Approximate values from a learned model for known or invented materials (not simulated directly)

Crystal & Functional & Remark & Schottky barrier height for electrons [eV] \\
\hline
ErSi on a H-terminated diamond(110) substrate & ML-r²SCAN with HSE06 band edges & this method failed a lab check; 4f levels left out & 4.27 \\
Sc$_5$Sn$_3$ on a Si(111) substrate, with interfacial La & ML-r²SCAN with HSE06 band edges & this method failed a lab check & 0.21 \\
Ta$_5$Sb$_4$ on a c-BN(001) substrate & ML-r²SCAN with HSE06 band edges & this method failed a lab check & 3.18 \\
Nb$_3$Rh on a c-BN(001) substrate & ML-r²SCAN with HSE06 band edges & this method failed a lab check & 3.43 \\
NiAl on Si(001), with segregated Pt & ML-r²SCAN with HSE06 band edges & this method failed a lab check & 0.58 \\
ScCu$_2$Ga on a GaAs(100) substrate & ML-r²SCAN with HSE06 band edges & this method failed a lab check & 0.29 \\
IrGe on a GaP(110) substrate & ML-r²SCAN with HSE06 band edges & this method failed a lab check & 1.37 \\
Mo3Ge on GaN(000-1) & ML-r²SCAN with HSE06 band edges & this method failed a lab check & 0.89 \\
BePd on a diamond(110) substrate & ML-r²SCAN with HSE06 band edges & this method failed a lab check & 4.31 \\
Hf$_3$Ge$_2$ on a 6H-SiC(000-1) substrate & ML-r²SCAN with HSE06 band edges & this method failed a lab check & 0.95 \\
CoZn$_{13}$ on an AlN(0001) substrate & ML-r²SCAN with HSE06 band edges & this method failed a lab check & 2.39 \\
ScNi$_2$ on a c-BN(110) substrate & ML-r²SCAN with HSE06 band edges & this method failed a lab check & 2.89 \\